formula; symmetry; system; theory; remark; result
LaSn3 on an InGaP2 (001) substrate; -; -; ML-r2SCAN with HSE06 band edges; this method failed a lab check; barrier height Φ_Bn 0.6 eV
thulium monotelluride; P6_3/mmc; (10-11) surface plane; ML-r2SCAN; -; γ_surf 0.7 J/m²
InBa2O3Cl; P4/nmm; -; ML-HSE06; -; ion-clamped dielectric constant 3.6
In2CaPb2O6; I4/mmm; -; ML-r2SCAN; -; hole eff. mass 1.0 m_e
BiSbS3; Pnma; -; ML-HSE06; -; ion-clamped dielectric constant 10
BiCu3Se4; C2/m; (101) surface plane; ML-r2SCAN; -; O adsorption energy (r2SCAN) 1.7 eV
Cd7MgTe8; F-43m; -; ML-r2SCAN+rVV10; -; enthalpy of formation -0.6 eV/atom
Ca3In2Cl8; C2/m; -; ML-r2SCAN+rVV10; -; B_0 17 GPa